{"formula": "WRhP", "sg": "Cmcm", "xc": "ML-r2SCAN", "formation energy from the elements [eV/atom]": -0.38}
{"formula": "V2RuAs", "sg": "Fm-3m", "case": "(110) surface", "xc": "ML-r2SCAN", "energy of fluorine adsorption with the regularized-restored SCAN (r²SCAN) functional [eV]": -1.92}
{"formula": "hafnium diselenide (0001) [P-3m1]/silver gallium telluride (101) [I-42d] junction", "xc": "ML-r2SCAN+rVV10 with HSE06 band edges", "VBO (HfSe2 relative to AgGaTe2) [eV]": -0.61}
{"formula": "Pd4Pt8Au15", "sg": "I4/mmm", "xc": "ML-r2SCAN", "resistivity ρ at 300 K [μΩ cm]": 6.5}
{"formula": "copper monotelluride/aluminum nitride (0001) interface", "xc": "ML-r2SCAN", "interfacial energy [J/m^2]": 1.95}
{"formula": "ordered CdTe0.5Se0.5", "sg": "I-42d", "case": "calculated at 300 K", "xc": "ML-r2SCAN+rVV10", "k_L (no isotope scattering) [W/m·K]": 3.7}
{"formula": "Ti10VBi4", "sg": "P-6", "xc": "ML-r2SCAN", "resistivity ρ at 300 K [μΩ cm]": 159}
{"formula": "AgMgCrF6", "sg": "P-31c", "xc": "ML-r2SCAN+U and HSE06", "low-frequency dielectric constant": 5.36}
{"formula": "bilayer SiAs", "xc": "ML-r2SCAN+rVV10", "remark": "this method failed a lab check", "work of adhesion (W_ad) [J/m^2]": 0.257}
{"formula": "RuEu2Co", "sg": "P4mm", "xc": "ML-r2SCAN", "plasma frequency ω_p [eV]": 2.38}
{"formula": "Li2PtS2", "sg": "Immm", "xc": "ML-r2SCAN+rVV10", "effective mass of electrons [m0]": 0.48}
{"formula": "Pt(001) on TaN(10−10) (tungsten carbide structure)", "xc": "ML-r2SCAN+rVV10", "remark": "this method failed a lab check", "separation work [J/m^2]": 2.78}
{"formula": "ML arsenene on a niobium (110) electrode", "xc": "ML-r2SCAN+rVV10 with HSE06 band edges", "remark": "this method failed a lab check", "electron barrier height [eV]": 0.86}
{"formula": "AlGe4", "sg": "Fmmm", "xc": "ML-r2SCAN", "plasma frequency ω_p [eV]": 6.06}
{"formula": "Cr2ZnGe", "sg": "Cmcm", "case": "(110) surface", "xc": "ML-r2SCAN", "WF [eV]": 4.41}
{"formula": "C16H22STi(01-1) surface", "sg": "P-1", "case": "from the bulk band edges", "xc": "ML-r2SCAN+rVV10", "ionisation energy [eV]": 4.48}
{"formula": "BaAu2InSi", "sg": "P4/nmm", "xc": "ML-r2SCAN", "plasma frequency ω_p [eV]": 4.73}
{"formula": "ScNi4O8", "sg": "R-3m", "xc": "ML-r2SCAN+U", "direction-averaged coefficient of linear thermal expansion (CLTE) at 300 K [ppm/°C]": 5.9}
{"formula": "KBiPRhF12", "sg": "P-31c", "xc": "ML-r2SCAN", "remark": "without LO-TO splitting", "top zone-centre optical mode [cm-1]": 798}
{"formula": "RbOsCl6", "sg": "R-3m", "xc": "ML-r2SCAN+rVV10", "estimated bandgap energy [eV]": 1.20}
{"formula": "amorphous zirconium oxynitride (ZrO0.724N0.85)", "xc": "ML-r2SCAN+rVV10", "remark": "a learned potential made the glass", "Young's modulus [GPa]": 152}
{"formula": "AgCdBeAlS4", "sg": "I-4", "xc": "ML-r2SCAN+rVV10", "estimated bandgap energy [eV]": 2.58}
{"formula": "zinc silicon arsenide (110) [I-42d]/diplatinum silicide (100) [I4/mmm], fit 3", "xc": "ML-r2SCAN+rVV10", "remark": "this method failed a lab check", "ideal work of separation (W_sep) [J/m^2]": 1.87}
{"formula": "β-Al0.25In0.5Ga1.25O3–β-AlGa0.75In0.25O3 heterointerface on β-Al1.5Ga0.5O3(001)", "xc": "an ML model of a dielectric-dependent hybrid with spin–orbit coupling", "remark": "this method failed a lab check", "VBO (β-Al0.25In0.5Ga1.25O3 relative to β-AlIn0.25Ga0.75O3) [eV]": 0.38}